These calculated values have been blurred a little, so none is exact.

The pairing energy (energy cost of separating the pair) for Hf_Al• + V_O• -> (Hf_Al–V_O)•• for hafnium replacing aluminum adjacent to an oxygen-site vacancy (HfAl–VO) in α-aluminum oxide, according to approximate r²SCAN, is 0.1 eV.
We report the approximate HSE06+SOC hole barrier from In₀.₅Al₀.₀₆₂₅Ga₀.₄₃₇₅As into In₀.₄₃₇₅Al₀.₅₆₂₅As₀.₉₃₇₅Sb₀.₀₆₂₅ for the junction between In₀.₅Al₀.₀₆₂₅Ga₀.₄₃₇₅As and In₀.₄₃₇₅Al₀.₅₆₂₅As₀.₉₃₇₅Sb₀.₀₆₂₅, coherently strained to (001)-oriented InP as 0.17 eV.
For a system consisting of the Si₀.₇₅Ge₀.₂₅/Si(110) heterojunction with Cl incorporated interstitially at the interface (impurity sheet density 1.19×10¹⁴ cm⁻²) (remark: the alloy is an ordered stand-in), the approximate HSE segregation energy from bulk Si₀.₇₅Ge₀.₂₅ is about -0.05 eV.
Property: segregation energy from bulk AlAs; system: Zn replacing Al or Ga at the interface of AlAs grown on GaAs(001) (impurity sheet density 0.78×10¹⁴ cm⁻²); approximate r²SCAN value: about -0.20 eV.
Turning to chlorine replacing oxygen adjacent to scandium replacing zirconium (ClO–ScZr) in monoclinic zirconium dioxide, the approximate HSE pairing energy (energy cost of separating the pair) for EF at the CBM amounts to 0.58 eV.
Modelling lithium interstitial migration in zinc-blende ZnS (F-43m, cubic, +1 charge state) with approximate HSE, one finds that the migration barrier for 3D diffusion is 0.6 eV.
Within approximate r2SCAN with HSE06 band edges, the hole injection barrier for YAs on 4H-SiC(000-1) (remark: this method failed its lab check) comes to 0.6 eV.
The approximate r2SCAN+rVV10 with HSE06 band edges number for the electron barrier from PbO into TlBiTe₂ of rhombohedral TlBiTe₂(01-12) on top of orthorhombic PbO(100) is about -2.77 eV.
The approximate r2SCAN+rVV10 value of the separation work for Al(111) on HfSi(210) is 2.30 J/m^2.
[approximate r²SCAN] The free energy of solute segregation to grain boundaries for a solid solution of boron in tantalum at a temperature of 550 K is about -3.14 eV.
With the approximate r²SCAN functional, the E(Si site, 1st atomic layer of Si) − E(main interface site) for Se incorporated on Ge or Si sites at the boundary between the Si₀.₇₅Ge₀.₂₅ layer and the underlying Si(110) (impurity sheet density 1.19×10¹⁴ cm⁻²) (remark: the alloy is an ordered stand-in) works out to about 0.08 eV.
The entry for gallium replacing zinc adjacent to magnesium replacing zinc (GaZn–MgZn) in wurtzite zinc oxide records the approximate HSE pairing energy (energy cost of separating the pair) for neutral defects as about -0.25 eV.
Estimated segregation energy relative to the bulk for a-Ti₀.₅₀Si₀.₅₀/Si (contact sample 15, dopant: As_Si, plane 2, site 1, NN: 4 Si) (approximate r2SCAN (VASP, relaxed, force limit: 0.01)): about -0.3 eV.
At the approximate HSE level, the pairing energy (energy cost of separating the pair) for Fermi level at the host's own trapped hole's level for aluminum replacing germanium adjacent to phosphorus replacing germanium (AlGe–PGe) in hexagonal germania is 0.1 eV.
With exchange and correlation described by approximate r2SCAN with HSE06 band edges, the hole injection barrier for a Pd₅B₂/O-terminated diamond(001) Schottky junction (remark: this method failed its lab check) is 2.64 eV.
